A neutral O vacancy in TlSr2InSb2O10 (P-1) was studied in ML-DFT (r2SCAN), where its change in total supercell magnetisation on introducing a vacancy equals 0.000 μB.
A neutral Mn vacancy defect (Vac_{Mn}) in BeMn6Rh5 (Cmmm) was studied in ML-DFT (r2SCAN), where its change in total supercell magnetisation on introducing a vacancy equals 4.019 μB.
Within ML-r2SCAN+U, a neutral O vacancy defect (Vac_{O}) in YTiNbO6 (P1) is found to have a change in total supercell magnetisation on introducing a vacancy of 0.008 μB.
A neutral S vacancy defect (Vac_{S}) in sodium thioantimonate (P-42_1c) was studied in ML-r2SCAN+rVV10, where its change in total supercell magnetisation on introducing a vacancy equals -0.001 μB.